Estimates, from a fitted model

Table. ML-estimated linear thermal expansion coefficient [ppm/K].
Cs6CdCu6Cl6O7, 22
Ag2HF3, 25
Ba7Cr4Si6Se2O29, 10
Ir3C, 5.7
Cs6YbCr4Cl21, 31
CrZn5S5Se3, 9
NaAgS, 27
CdGa (Pbca), 25
Eu2FeH6 (Fm-3m), 17
Co0.28Pt0.72 (Fm-3m), 12
Mg2.94Sr0.06N2, 11
Si2Ru, 7.2
Zn2Sb, 20
In5Ag6, 23
Co0.55Cu0.45O, 7.1
Si2CoO5, 8